Estimates, from a fitted model

Columns: ML-estimated band gap [electron volts]; ML-estimated Debye temperature [K]; ML-estimated formation enthalpy [eV/atom]
FeS4Y2 | 1.6 310 -1.83
CdEuGeTe4 | 1.4 160 -0.75
AlSr2RbO4 | 5.3 390 -3.01
Sr2SmTaO6 | 4.4 410 -3.45
Rh2.96Sr0.04GaO6 | 2.0 460 -1.28
P1.6N0.4O5 | 4.1 410 -1.81
Al0.57Ga0.43As | 2.1 360 -0.52
Ba0.06Ca2.94Al3N5 (P-1, triclinic) | 3.7 620 -1.40
Ba2NaCu2.4Ag0.6Te5 | 0.51 170 -0.93
Rb2SiCl6 | 5.4 170 -1.86
Y1.8Gd0.2Na0.3O2.92 | 5.9 470 -3.71
DyCl0.9Br0.1O | 5.6 290 -3.42
H2SeTeO6 | 4.1 290 -0.99
ZnLa2SrO5 | 4.7 390 -3.19
ordered PrI0.5Br0.5O | 4.5 220 -3.13
Fe2CaS4 | 0.9 290 -1.03
Ga3PrH12 | 5.1 250 -0.08
Ga2Na2SiS6 | 3.6 270 -1.11
Cd0.1Hg0.9Te | 0.15 140 -0.20
Cu0.61Zn0.39Cr2S4 (Fd-3m, cubic) | 1.3 360 -0.84
Ce2Mo2O1.4Se5.6 (Pnnm, orthorhombic) | 0.49 240 -1.60
PdCs2O2 | 1.8 200 -1.20
Hf2Pb3O7 | 3.1 290 -2.45
K8SiSb4 | 1.0 170 -0.53